Machine-learning estimates, not calculations

[estimated HSE06] Si (space group Fd-3m), Cl_int, q = -1, diamond-cubic: diffusion barrier = 1.17 eV
[estimated r2SCAN] ZrO2, I substituting O and migrating via a O vacancy in charge state +1, tetragonal: long-range migration barrier = 3.03 eV
[ML-estimated HSE06] polar orthorhombic HfO2, single In atom replacing Hf in the first coordination shell of F at a site normally held by O: binding energy when E_F lies at mid-gap = 0.48 eV
[ML-HSE06] 4H-SiC (space group P63mc), complex of titanium on the silicon site and a C_i interstitial (remark: shallow levels aren't counted): energy of the +1/0 transition below the conduction band bottom = 1.78 eV